Machine-learning estimates, not calculations

At the ML-predicted HSE06 level, N on O's site next to Sn on Hf's site in monoclinic HfO2 (P21/c) (remark: shallow levels aren't counted) shows a +4/+3 ionization level above the VBM of 1.08 eV. At the ML-predicted HSE06 level, a single P atom replacing N immediately neighbouring Ag occupying one Ga site in wurtzite GaN (remark: shallow levels aren't counted) shows a ε(+2/0) − E_V of 0.61 eV. At the surrogate HSE06 level, a complex of the Hf-on-Si substitution and S on the O sublattice at nearest-neighbour separation in alpha-quartz SiO2 (P3221) (remark: shallow levels aren't counted) shows a thermodynamic charge transition level (+4/+3) from the valence band of 0.21 eV. According to surrogate HSE06, Li occupying one Zr site next to the Sc-on-Hf substitution in Hf0.5Zr0.5O2 in hafnia's polar orthorhombic form, with Hf and Zr in alternate (001) planes (remark: shallow levels aren't counted) has a transition level for 0/-1 relative to the VBM of 1.16 eV. According to ML-estimated HSE06, the Te_Si-V_Si pair in 4H-SiC (P63mc) (remark: shallow levels aren't counted) has a transition level for +2/+1 relative to the VBM of 0.07 eV.